## SnMn2O6 (P-31m)
ML-r2SCAN meta-GGA results
maximum local moment m_max: 2.50 μB

## Cr2Al3O8 (C2/m)
ML-r2SCAN meta-GGA results
maximum local moment m_max: 2.16 μB